| Compound | Functional | Remark | W_sep [J m⁻²] |
|---|---|---|---|
| Tc (10-10) (P63/mmc) covered by ScRh3 (110) (Pm-3m) | ML-r2SCAN+rVV10 | this method failed a lab check | 5.28 |
| AlF3 (11-20) (R-3c) covered by TaTe2 (20-1) (C2/m) | ML-r2SCAN+rVV10 | this method failed a lab check | 0.20 |
| SnF4 (001) (I4/mmm) covered by WSe2 (0001) (P63/mmc) | ML-r2SCAN+rVV10 | this method failed a lab check | 0.24 |
| ScAl3 (100) (Pm-3m) covered by ScNi2 (110) (Fd-3m), coincidence cell 4 | ML-r2SCAN+rVV10 | this method failed a lab check | 3.72 |
| Fm-3m Al(111) on Pnna GeAsSe(001) | ML-r2SCAN+rVV10 | this method failed a lab check | 0.48 |
| GdAlO3 (110) (Pnma) covered by AlInN2 (010) (Pmc21) [wurtzite (10-10)] | ML-r2SCAN+rVV10 | this method failed a lab check | 1.77 |
| RhTe (10-10) (P63/mmc) covered by IrO2 (110) (P42/mnm) | ML-r2SCAN+rVV10 | this method failed a lab check | 1.25 |
| Ag3PSe4 (010) (Pmn21) covered by W (111) (Im-3m) | ML-r2SCAN+rVV10 | this method failed a lab check | 2.95 |